# Predictions of a model fitted to DFT for materials that may not exist (not simulated directly)

4H-SiC(0001̄) contacted by HfPt₃
functional: ML-r2SCAN with HSE06 band edges
remark: this method failed a lab check
n-type barrier height: 1.09 eV